Surrogate-model predictions for known or invented materials

We ran ML-r2SCAN+rVV10 on AlGa<sub>3</sub>Te<sub>4</sub> (P6<sub>3</sub>mc, No. 186) and found that its bulk modulus K is 26 GPa.

When the Na<sub>2</sub>O(111) (antifluorite structure)/W(110) interface is calculated with ML-r2SCAN+rVV10 with HSE06 band edges, the barrier height Φ<sub>Bn</sub> is 2.5 eV.

When amorphous Si45Y31Al24 oxynitride with 25% N is calculated with ML-r2SCAN+rVV10 (remark: a learned potential made the glass), the formation energy per atom (E<sub>form</sub>) is -2.8 eV per atom.

When amorphous Hf41Zr29Al22Si8 oxide is calculated with ML-r2SCAN+rVV10 (remark: a learned potential made the glass), the formation energy per atom (E<sub>form</sub>) is -3.5 eV per atom.

When Ca5V3O13 (P2/m) is calculated with ML-r2SCAN+U, the predicted energy gap is 2.2 eV.

We ran an ML model of a dielectric-dependent hybrid + spin-orbit coupling on the KTaO<sub>3</sub>/Ag<sub>0.5</sub>K<sub>0.5</sub>NbO<sub>3</sub> interface (substrate: Ca<sub>0.5</sub>Pb<sub>0.5</sub>Zr<sub>0.5</sub>Ge<sub>0.5</sub>O<sub>3</sub>(001)) (remark: this method failed a lab check) and found that its conduction band step from KTaO<sub>3</sub> to K<sub>0.5</sub>Ag<sub>0.5</sub>NbO<sub>3</sub> is -0.6 eV.

We ran ML-r2SCAN+rVV10 on S<sub>30</sub>H<sub>30</sub>Dy<sub>2</sub>N<sub>2</sub>O<sub>16</sub> (P-1, No. 2) and found that its effective hole mass is 14 m0.

When the Se<sub>Al</sub> defect in Zn<sub>3</sub>Al<sub>2</sub>Se<sub>6</sub> (R3, No. 146) (optimal growth conditions for forming the defect) is calculated with ML-r2SCAN with HSE06 band edges (remark: further charges may be stable), the formation energy with the Fermi level at midgap is 1.6 eV.

We ran ML-r2SCAN with HSE06 band edges on the C<sub>S</sub> defect in MgZnS<sub>2</sub> (P3m1, No. 156) (remark: further charges may be stable) and found that its (-1/0) charge transition level above the VBM is 1.7 eV.

We ran ML-r2SCAN+rVV10 on the Nb<sub>2</sub>CSe<sub>2</sub> bilayer (remark: this method failed a lab check) and found that its work of adhesion (W<sub>ad</sub>) is 0.39 J/m².

When CuGa5Te8 (P-42m) is calculated with ML-r2SCAN+rVV10, the bulk modulus K is 38 GPa.

When the GaSb<sub>0.6875</sub>As<sub>0.3125</sub>/Ga<sub>0.625</sub>In<sub>0.375</sub>Sb interface (substrate: GaSb(001)) is calculated with ML-HSE06 + spin-orbit coupling (remark: this method failed a lab check), the conduction band step from GaAs<sub>0.3125</sub>Sb<sub>0.6875</sub> to In<sub>0.375</sub>Ga<sub>0.625</sub>Sb is 0.2 eV.

When Cu<sub>2</sub>Ge<sub>3</sub>O<sub>8</sub> (C2/m, No. 12) is calculated with ML-r2SCAN meta-GGA, the electron band mass is 8 m0.

When GaAgPd<sub>4</sub>Pt<sub>2</sub> (C2/m, No. 12) is calculated with ML-r2SCAN meta-GGA, the ħω_p is 4.4 eV.

When SrY<sub>2</sub>Ir<sub>9</sub> (R-3m, No. 166) is calculated with ML-r2SCAN meta-GGA, the bulk modulus K is 217 GPa.

When F-43m ZnTe(110) deposited on P4/nmm Bi<sub>2</sub>OS<sub>2</sub>(001) is calculated with ML-r2SCAN+rVV10 with HSE06 band edges, the valence band step from Bi<sub>2</sub>OS<sub>2</sub> to ZnTe is 0.5 eV.

We ran ML-DFT-LDA on ScMnCo<sub>4</sub> (F-43m, No. 216) and found that its modulus of elasticity in shear is 60 GPa.

When Ba<sub>2</sub>MgS<sub>3</sub> (Immm, No. 71) is calculated with ML-r2SCAN meta-GGA, the electron band mass is 0.5 m0.

We ran ML-r2SCAN+rVV10 on amorphous Ta54Al46 oxide (remark: a learned potential made the glass) and found that its density (d) is 6.1 g/cm3.

When P4<sub>2</sub>/mnm MgSb<sub>2</sub>O<sub>6</sub>(100) covered by Cmcm Nb<sub>2</sub>B<sub>3</sub>(010) is calculated with ML-r2SCAN+rVV10 (remark: this method failed a lab check), the ideal work of separation (W<sub>sep</sub>) is 3.9 J/m².

When La6Rh5 (Amm2) is calculated with ML-r2SCAN meta-GGA, the modulus of elasticity in shear is 18 GPa.

We ran ML-r2SCAN meta-GGA on the Mo(Sn) alloy at 600 K and found that its intergranular segregation free energy is -0.9 eV.

When the B-terminated VB<sub>2</sub>(0001) (aluminium diboride structure)/Ni(001) interface is calculated with ML-r2SCAN+rVV10 (remark: this method failed a lab check), the separation work is 5.0 J/m².

When iridium diboride (R-3m, No. 166) is calculated with ML-r2SCAN+rVV10, the predicted energy gap is 0.0 eV.

When the amorphous SiO<sub>2</sub>/HfO<sub>2</sub> interface modified by an oxide layer of 75 at.% Eu and 25 at.% La on a cation basis is calculated with ML-r2SCAN meta-GGA (remark: a learned potential made the glass; this method failed a lab check; the HfO2 is largely crystalline), the gate threshold voltage shift is -0.46 V.

We ran an ML model of a dielectric-dependent hybrid + spin-orbit coupling on CaSnO3/CaZr0.5Ge0.5O3 on PbSnO3(001) (remark: this method failed a lab check) and found that its conduction band step from CaSnO<sub>3</sub> to CaZr<sub>0.5</sub>Ge<sub>0.5</sub>O<sub>3</sub> is 1.9 eV.

We ran ML-r2SCAN meta-GGA on HfO<sub>2</sub> with a Tl<sub>3</sub>Ru overlayer (remark: a learned potential made the glass; this method failed a lab check) and found that its metal gate effective work function is 3.9 eV.

We ran ML-r2SCAN+rVV10 on a (100)-oriented surface of AsON (Pbca, No. 61) and found that its E<sub>vac</sub> − E<sub>VBM</sub> is 7.5 eV.

We ran ML-r2SCAN+rVV10 on the MoN(10−10) (δ-MoN structure)/Pt(001) interface (remark: this method failed a lab check) and found that its separation work is 3.3 J/m².

When amorphous Nb<sub>0.44</sub>Y<sub>0.29</sub>Al<sub>0.27</sub>O<sub>x</sub>N<sub>y</sub> (N/(N+O) = 0.35) is calculated with ML-r2SCAN with HSE06's shift (remark: a learned potential made the glass; this method failed a lab check), the predicted Tauc bandgap E<sub>g</sub> is 3.4 eV.

We ran ML-r2SCAN on a learned potential's paths on Mg migration by the vacancy mechanism in Mg2GeSe4 (Pnma) (charge: 2, path: the easiest) and found that its E<sub>m</sub> is 0.8 eV.

We ran ML-r2SCAN with HSE06's shift on amorphous Hf93Te7 oxide (remark: a learned potential made the glass; this method failed a lab check) and found that its predicted Tauc bandgap E<sub>g</sub> is 4.8 eV.